Compound & Space group & Case & Theory & Remark & Result \\
\hline
In0.125Ga0.875As0.25Sb0.75/Hg0.25Cd0.75S on InAs(001) & - & - & ML-HSE06 with spin–orbit coupling & this method failed a lab check & hole barrier from the first layer into the second 1.44 eV \\
Sr$_{2}$PaP$_{3}$ & C2/m & phosphorus vacancy (V$_{P}$) & ML-HSE06 & further charges may be stable & transition level above valence band (0/-1) 1.57 eV \\
CoHg$_{3}$W$_{4}$S$_{4}$O$_{12}$ & P$\bar{6}$c2 & - & ML-r2SCANh & without LO-TO splitting & highest zone-center phonon 948 cm-1 \\
barium cuprate & Cmcm & - & ML-PBEsol+U & without LO-TO splitting & highest zone-center phonon 556 cm-1 \\
La$_{4}$YMg$_{2}$(10$\bar{1}$7) & R$\bar{3}$m & - & ML-RPBE & - & adsorption energy of OH by RPBE -2.14 eV \\
V$_{2}$SiSe$_{4}$ & Pnma & - & ML-HSE06 & - & electronic permittivity 7.53 \\
tetragonal AgYTe$_{2}$(101)/trigonal SrSb$_{2}$O$_{6}$(11$\bar{2}$0) & - & - & ML-r2SCAN+rVV10 with HSE06 band edges & - & valence offset (film less substrate) 3.73 eV \\
melt-quenched amorphous boron silicon lanthanum oxide (Si/(B+Si+La) = 0.08, La/(B+Si+La) = 0.06) & - & - & ML-r2SCAN with HSE06's shift & a learned potential made the glass; this method failed a lab check & estimated Tauc gap 7.13 eV \\
Rb$_{2}$NaZrPbF$_{8}$ & I4/m & - & ML-r²SCAN & - & shear modulus 16.6 GPa \\
melt-quenched amorphous AlSiPO$_{x}$ (Al:Si:P = 37:35:28) & - & - & ML-r²SCAN & a learned potential made the glass & static dielectric constant 4.62 \\
SrAl$_{3}$(30$\bar{3}$1) & P6$_{3}$/mmc & - & ML-r²SCAN & - & surface energy 0.83 J/m2 \\
Tl(10$\bar{1}$0)/ML WSSe (Se side down) & - & - & ML-r2SCAN+rVV10 with HSE06 band edges & this method failed a lab check & electron barrier 0.59 eV \\
Li7Th2Mg3Pd13Au3 & Cmm2 & - & ML-r²SCAN & - & formation energy -0.66 eV/atom \\
C$_{5}$H$_{4}$N$_{2}$O$_{3}$S$_{2}$ & P$\bar{1}$ & - & ML-r2SCAN+rVV10 & - & electron effective mass 4.4 m_e \\
melt-quenched amorphous La-Zn-Bi-O-N (cation ratio La:Zn:Bi = 73:16:11, N/(N+O) = 0.14) & - & - & ML-r2SCAN+rVV10 & a learned potential made the glass & formation energy -2.87 eV/atom \\
CuBSe2 & Pna21 & Pm on Cu's site & ML-r2SCAN with HSE06 band edges & further charges may be stable; 4f levels left out & transition level above valence band (0/-1) 1.74 eV \\